- β-tellurium trioxide, H_i: ML-r2SCAN with HSE06 band edges (remark: further charges may be stable) (+/0) thermodynamic transition level above the valence band edge 2.91 eV
- post-aragonite barium carbonate, Cu_i: ML-r2SCAN with HSE06 band edges (remark: further charges may be stable) (+/0) thermodynamic transition level above the valence band edge 4.43 eV
- Sc2C2O7 [Fd-3m], Va_O: ML-DD-RSH-CAM (remark: further charges may be stable) (+/0) thermodynamic transition level above the valence band edge 4.47 eV
- Si5O9Te [P21], Bi on Si's site: ML-DD-RSH-CAM (remark: further charges may be stable) (+/0) thermodynamic transition level above the valence band edge 2.14 eV
- stillwellite-type barium borophosphate, Si_B: ML-HSE (remark: further charges may be stable) (+/0) thermodynamic transition level above the valence band edge 5.53 eV
- K2CO3 [P63/mmc], Ga on C's site: ML-r2SCAN with HSE06 band edges (remark: further charges may be stable) (+/0) thermodynamic transition level above the valence band edge 1.58 eV
- Cs2ZrBi2 [Ibam], Bi_i: ML-HSE (remark: further charges may be stable) (+/0) thermodynamic transition level above the valence band edge 0.22 eV
- Ca2BeSe3 [Cc], Se_Be: ML-HSE (remark: further charges may be stable) (+/0) thermodynamic transition level above the valence band edge 0.75 eV
- LiIn3P2S2 [P-4m2], S vacancy: ML-r2SCAN+rVV10 with HSE06 band edges (remark: further charges may be stable) (+/0) thermodynamic transition level above the valence band edge 0.73 eV
- Ta2Pd3Se8 [Pbam], interstitial H: ML-HSE (remark: further charges may be stable) (+/0) thermodynamic transition level above the valence band edge 0.96 eV
- ZrS2I2 [P-1], Va_I: ML-r2SCAN+rVV10 with HSE06 band edges (remark: further charges may be stable) (+/0) thermodynamic transition level above the valence band edge 1.13 eV
- Be4SiN4 [Pmm2], interstitial N: ML-r2SCAN with HSE06 band edges (remark: further charges may be stable) (+/0) thermodynamic transition level above the valence band edge 1.58 eV